These calculated values have been blurred a little, so none is exact.

Checked the approximate DFT-HSE06 3D migration barrier for Au<sub>i</sub> diffusion in orthorhombic YF<sub>3</sub> (q=-1) and got 0.74 eV.
For monolayer ZrSe<sub>2</sub> stacked on monolayer WSe<sub>2</sub>, the barrier height for electrons going from WSe<sub>2</sub> to ZrSe<sub>2</sub> expected from approximate r2SCAN+rVV10 with HSE06 band edges is -2.03 eV.
Modelling the Si<sub>0.75</sub>Ge<sub>0.25</sub>/Si(110) heterostructure with an interfacial Ge or Si atom replaced by Be (1.19×10¹⁴ per cm²) (remark: the alloy is an ordered stand-in) with approximate DFT-r2SCAN, one finds that the energy on the Ge site in the first atomic layer of Si<sub>0.75</sub>Ge<sub>0.25</sub> relative to the main interface site is 0.1 eV.
System: Ru with O in solid solution (400 K); functional: approximate DFT-r2SCAN; E<sub>seg</sub> at the most stable site: about -1.52 eV.
Q: What is the approximate DFT-r2SCAN E(impurity in Si<sub>0.5</sub>Ge<sub>0.5</sub>) − E(impurity in Si) for the Si<sub>0.5</sub>Ge<sub>0.5</sub>/Si(001) heterostructure with an interfacial Ge or Si atom replaced by P (1.69×10¹⁴ per cm²) (remark: the alloy is an ordered stand-in)? A: 0.01 eV.
The approximate DFT-r2SCAN value of the E<sub>bind</sub> (Fe<sub>Ga</sub><sup>0</sup> + V<sub>Ga</sub><sup>2-</sup> ⇌ (Fe<sub>Ga</sub>–V<sub>Ga</sub>)<sup>2-</sup>, energy cost of separating the pair) for Fe on Ga's site next to a vacancy of Ga in wurtzite GaN (P63mc) is -0.01 eV.
Note that the approximate PBE0 E(1−/2−) - E<sub>VBM</sub> for a Be atom occupying a Ga lattice site neighboring a N atom occupying an O lattice site (Be<sub>Ga</sub>–N<sub>O</sub>) in β-Ga<sub>2</sub>O<sub>3</sub> (C2/m) is 3.1 eV.
The approximate DFT-HSE06 data give the E<sub>bind</sub> (neutral defects, energy cost of separating the pair) for a Si atom occupying a Ge lattice site neighboring a vacancy on the O sublattice (Si<sub>Ge</sub>–V<sub>O</sub>) in hexagonal GeO<sub>2</sub> as about -0.48 eV.
In the approximate DFT-r2SCAN description of Ag in Rh at 800 K, the E<sub>seg</sub> at the most stable site is about -0.8 eV.
